Surrogate-model predictions for materials that may not exist (not simulated directly):

ZrC(100)/ML TiS3 junction
functional: ML-r2SCAN+rVV10 with HSE06 band edges
remark: this method failed a lab check
Schottky barrier to the conduction band: 0.17 eV

VN(100)/ML MoSSe (Se side down) junction
functional: ML-r2SCAN+rVV10 with HSE06 band edges
remark: this method failed a lab check
Schottky barrier to the conduction band: 0.45 eV

RuAl(110)/ML HfS2 junction
functional: ML-r2SCAN+rVV10 with HSE06 band edges
remark: this method failed a lab check
Schottky barrier to the conduction band: 0.46 eV

Bi(0001)/ML h-BN junction
functional: ML-r2SCAN+rVV10 with HSE06 band edges
remark: this method failed a lab check
Schottky barrier to the conduction band: 2.83 eV

Ti2CCl2/ML phosphorene junction
functional: ML-r2SCAN+rVV10 with HSE06 band edges
remark: this method failed a lab check
Schottky barrier to the conduction band: 0.81 eV

HfSiS/ML GeS junction
functional: ML-r2SCAN+rVV10 with HSE06 band edges
remark: this method failed a lab check
Schottky barrier to the conduction band: 1.54 eV

VTe2/ML Sb2Te3 junction
functional: ML-r2SCAN+rVV10 with HSE06 band edges
remark: this method failed a lab check
Schottky barrier to the conduction band: 0.31 eV

Cu(100)/ML GeSe junction
functional: ML-r2SCAN+rVV10 with HSE06 band edges
remark: this method failed a lab check
Schottky barrier to the conduction band: 0.81 eV

As(01-12)/ML ZrS3 junction
functional: ML-r2SCAN+rVV10 with HSE06 band edges
remark: this method failed a lab check
Schottky barrier to the conduction band: 0.16 eV

VS2/ML MoSe2 junction
functional: ML-r2SCAN+rVV10 with HSE06 band edges
remark: this method failed a lab check
Schottky barrier to the conduction band: 1.51 eV

Td-WTe2/ML WSi2N4 junction
functional: ML-r2SCAN+rVV10 with HSE06 band edges
remark: this method failed a lab check
Schottky barrier to the conduction band: 1.58 eV

monolayer WSi2N4 on CuZn(110)
functional: ML-r2SCAN+rVV10 with HSE06 band edges
remark: this method failed a lab check
Schottky barrier to the conduction band: 1.49 eV

IrO2(110)/ML ZrSe2 junction
functional: ML-r2SCAN+rVV10 with HSE06 band edges
remark: this method failed a lab check
Schottky barrier to the conduction band: 0.71 eV

NbN(100)/ML InSe junction
functional: ML-r2SCAN+rVV10 with HSE06 band edges
remark: this method failed a lab check
Schottky barrier to the conduction band: 0.27 eV

Ru(10-10)/ML phosphorene junction
functional: ML-r2SCAN+rVV10 with HSE06 band edges
remark: this method failed a lab check
Schottky barrier to the conduction band: 0.58 eV

Nb2CS2/ML MoTe2 junction
functional: ML-r2SCAN+rVV10 with HSE06 band edges
remark: this method failed a lab check
Schottky barrier to the conduction band: 1.39 eV

Nb2CS2/ML HfSe2 junction
functional: ML-r2SCAN+rVV10 with HSE06 band edges
remark: this method failed a lab check
Schottky barrier to the conduction band: 0.88 eV

monolayer MoSe2 on AuIn2(111)
functional: ML-r2SCAN+rVV10 with HSE06 band edges
remark: this method failed a lab check
Schottky barrier to the conduction band: 0.61 eV

Os(0001)/ML HfS2 junction
functional: ML-r2SCAN+rVV10 with HSE06 band edges
remark: this method failed a lab check
Schottky barrier to the conduction band: 0.44 eV

VTe2/ML MoSSe (S side down) junction
functional: ML-r2SCAN+rVV10 with HSE06 band edges
remark: this method failed a lab check
Schottky barrier to the conduction band: 0.53 eV

Ca2N/ML PbI2 junction
functional: ML-r2SCAN+rVV10 with HSE06 band edges
remark: this method failed a lab check
Schottky barrier to the conduction band: 0.85 eV

Ag(110)/ML WS2 junction
functional: ML-r2SCAN+rVV10 with HSE06 band edges
remark: this method failed a lab check
Schottky barrier to the conduction band: 0.39 eV

NbC(100)/ML TiS3 junction
functional: ML-r2SCAN+rVV10 with HSE06 band edges
remark: this method failed a lab check
Schottky barrier to the conduction band: 0.11 eV

NiSi2(111)/ML ZrNCl junction
functional: ML-r2SCAN+rVV10 with HSE06 band edges
remark: this method failed a lab check
Schottky barrier to the conduction band: 0.25 eV

As(01-12)/ML GeSe junction
functional: ML-r2SCAN+rVV10 with HSE06 band edges
remark: this method failed a lab check
Schottky barrier to the conduction band: 1.17 eV

Pd(111)/ML PbI2 junction
functional: ML-r2SCAN+rVV10 with HSE06 band edges
remark: this method failed a lab check
Schottky barrier to the conduction band: 0.66 eV

HfTe2/ML arsenene junction
functional: ML-r2SCAN+rVV10 with HSE06 band edges
remark: this method failed a lab check
Schottky barrier to the conduction band: 1.27 eV

Cu(111)/ML WSi2N4 junction
functional: ML-r2SCAN+rVV10 with HSE06 band edges
remark: this method failed a lab check
Schottky barrier to the conduction band: 1.23 eV

VSe2/ML GaS junction
functional: ML-r2SCAN+rVV10 with HSE06 band edges
remark: this method failed a lab check
Schottky barrier to the conduction band: 1.58 eV

Cu(110)/ML WS2 junction
functional: ML-r2SCAN+rVV10 with HSE06 band edges
remark: this method failed a lab check
Schottky barrier to the conduction band: 0.56 eV

TaS2/ML ZrS3 junction
functional: ML-r2SCAN+rVV10 with HSE06 band edges
remark: this method failed a lab check
Schottky barrier to the conduction band: 1.38 eV

monolayer SnS on W(100)
functional: ML-r2SCAN+rVV10 with HSE06 band edges
remark: this method failed a lab check
Schottky barrier to the conduction band: 0.84 eV